Output of a DFT surrogate for real and hypothetical materials

Within ML-DFT-HSE06, LiSiNS (Pca21, No. 29) is found to have an estimated band gap of 5.1 eV.
Within ML-GW (G0W0 from r2SCAN), Sn4SeS3 (P-1) is found to have an estimated band gap of 1.5 eV.
Within ML-r2SCAN+rVV10, Ag5S3 (Cmcm, No. 63) is found to have an energy of formation of 0.0 eV/atom.
monolayer PdSe2 on NbS2 was studied in ML-r2SCAN+rVV10 with HSE06 band edges (remark: this method failed a lab check), where its electron barrier equals 1.8 eV.
Within ML-r2SCAN+rVV10, the K3GeTe3 (10-1) surface (P21/c, No. 14) (from the bulk band edges) is found to have an ionization energy of 3.8 eV.
Hf2BBi (P42/nmc, No. 137) was studied in ML-DFT-r2SCAN, where its bulk modulus equals 77 GPa.
amorphous Sn67Hf33 oxynitride with 27% N was studied in ML-r2SCAN+rVV10 (remark: a learned potential made the glass), where its formation energy equals -2.0 eV/atom.
6H SiC(0001)B on Pnma Sb2Se3(101) was studied in ML-r2SCAN+rVV10 with HSE06 band edges, where its valence offset (film less substrate) equals -0.8 eV.
MnGaFe2Co2B2 (I-42m, No. 121) was studied in ML-DFT-r2SCAN, where its plasma frequency equals 3.7 eV.
Within ML-HSE06+SOC, an In0.5Al0.5As0.3125P0.6875/Si1−xSnx (x = 0.03125) heterostructure, pseudomorphic on Si0.5Ge0.5(110) (remark: this method failed a lab check) is found to have a hole barrier from the first layer into the second of -0.2 eV.
Within ML-r2SCAN+rVV10, KTl3Mn2Sn2Te8 (P222, No. 16) is found to have a bulk modulus of 25 GPa.
VAu2 on InP(100) was studied in ML-DFT-r2SCAN, where its interface energy equals 0.6 J/m².
Within ML-r2SCAN+rVV10, an AuAl2(111) contact to 1L-PdSe2 is found to have a unrelaxed work of separation of 2.1 J/m².
HfP2O7 (hafnium diphosphate) (P21/c, No. 14) was studied in an ML model of a calculation of effective masses (r2SCAN on HSE06's structure, without spin-orbit coupling), where its mean hole mass equals 9 mₑ.
a-ZrO2 with a crystalline Ir3ZrN4 overlayer, with 2 interfacial O atoms per nm² was studied in ML-DFT-r2SCAN (remark: a learned potential made the glass), where its unrelaxed work of separation equals 3.4 J/m².
Within ML-DFT-HSE06, Y7As3Se6 (C2/m, No. 12) is found to have an estimated band gap of 0.7 eV.
Within ML-DFT-r2SCAN, CsKLiTaO8 (P-1) is found to have an electronic permittivity of 2.6.
Ba2CaWO6 (Fm-3m) was studied in ML-DFT-r2SCAN (remark: without LO-TO splitting), where its top optical phonon equals 839 cm-1.
Within ML-r2SCAN+rVV10, amorphous silicon tantalum oxide (Ta/(Si+Ta) = 0.4) (remark: a learned potential made the glass) is found to have a density of 4.4 g/cm³.
a Cu(111) contact to 1L-PtS2 was studied in ML-r2SCAN+rVV10, where its unrelaxed work of separation equals 1.3 J/m².
Within ML-DFT-r2SCAN, amorphous SiO2/HfO2 with an oxide layer of 75% Cs and 25% Al (remark: a learned potential made the glass; this method failed a lab check; the HfO2 is largely crystalline) is found to have a threshold shift of -1.75 V.
amorphous titanium niobium silicon oxide (Nb/(Ti+Nb+Si) = 0.18, Si/(Ti+Nb+Si) = 0.17) was studied in ML-DFT-r2SCAN (remark: a learned potential made the glass), where its static dielectric constant equals 21.
Sr9Ca2Mg4Te6As6 (R-3m) was studied in ML-r2SCAN+rVV10, where its estimated band gap equals 1.6 eV.
Within ML-r2SCAN+rVV10 with HSE06 band edges, a Pt(001)/B2O3(01−11) stack is found to have an electron barrier of 4.1 eV.
Within ML-r2SCAN with HSE06 band edges, the F_O defect in ZrOS (zirconium oxide sulfide) (P213, No. 198) (remark: further charges may be stable) is found to have a transition level above valence band (+1/0) of 3.4 eV.
In7TlP8 (F-43m, No. 216) (for T = 300 K) was studied in ML-r2SCAN+rVV10, where its isotopically pure lattice thermal conductivity equals 25 W/(m K).
Pm-3m Ba3SnO(100) deposited on P-3m1 MgO2H2(0001) was studied in ML-r2SCAN+rVV10 (remark: this method failed a lab check), where its work of separation equals 0.6 J/m².
Within ML-DFT-r2SCAN, Y4RhSe3 (I-43m, No. 217) is found to have an energy of formation of -1.7 eV/atom.
Within ML-r2SCAN+rVV10 with HSE06 band edges, a Cu(100) contact to 1L-Bi2Se3 (remark: this method failed a lab check) is found to have an electron barrier of -0.8 eV.
a Sb(0001)/LiNbO3(11−20) stack was studied in ML-r2SCAN+rVV10 (remark: this method failed a lab check), where its work of separation equals 0.3 J/m².
MgAu (Pm-3m) was studied in ML-DFT-r2SCAN, where its shear modulus equals 32 GPa.
The neutral V_Ni defect in Ni8PtGe2 (Immm, No. 71) (Ni-rich growth conditions) was studied in ML-DFT-r2SCAN, where its defect formation energy equals 0.7 eV.